Task: estimate the ML-r2SCAN with HSE06 band edges result for Br on S's site in Sr5OS4 (I-4m2) (in the growth that favours it most) (remark: further charges may be stable).
Answer: formation energy with Fermi level at valence band top (charge +1) -3.06 eV

Q: What does ML-r2SCAN+rVV10 with HSE06 band edges give for a Br atom occupying a S lattice site (Br_S) in WSeS (P-3m1, No. 164) (growth conditions giving the lowest defect formation energy) (remark: further charges may be stable)?
A: The formation energy with Fermi level at valence band top (charge +1) is 0.95 eV.